{"compound": "antimony in palladium at 750 K", "method": "ML-r2SCAN", "free energy of grain boundary segregation [eV]": -0.35}
{"compound": "In0.5625Ga0.4375As0.875P0.125/In0.625Ga0.375As interface, pseudomorphic on GaP(001)", "method": "ML-HSE06 with spin–orbit coupling", "remark": "this method failed a lab check", "hole barrier from In0.5625Ga0.4375As0.875P0.125 into In0.625Ga0.375As [eV]": -0.09}
{"compound": "Al2ZnGeSb4", "space_group": "P222_1", "system": "point defect Sb_i", "method": "ML-HSE06", "remark": "further charges may be stable", "(0/−) thermodynamic transition level above the valence band edge [eV]": 0.61}
{"compound": "Pd2B/Ge(110)", "method": "ML-r2SCAN", "interfacial energy σ [J m⁻²]": 0.29}